# Properties predicted by machine learning for real and hypothetical materials (not simulated directly)

At the ML-DFT-r2SCAN level, monoclinic Bi8ThS2N4F6 (Cm) shows a bulk modulus of 47 GPa.
At the ML-DFT-r2SCAN level, orthorhombic Ba3Ag3In8 (Immm) shows a bulk modulus of 44 GPa.